C_O in InO18Sc6Se3 [P-1, triclinic] was studied in ML-hybrid DFT (HSE06) (remark: further charges may be stable), where its (1+/0) CTL above the VBM equals 1.61 eV.
Pd with Tl in solid solution (650 K) was studied in ML-DFT (r2SCAN), where its free energy of grain boundary segregation equals -0.27 eV.
tetragonal BaHfN2(001) covered by cubic CsCl(110) was studied in ML-r2SCAN+rVV10 with HSE06 band edges, where its valence-band edge of the film above that of the substrate equals -3.91 eV.
Within an ML model of the study of adsorption in HSE06 (starting from r2SCAN's structures), a Ca3CrN3(10-13) slab [P63/m, hexagonal] is found to have a HSE06-calculated sulfur adsorption energy ΔE_S of -2.42 eV.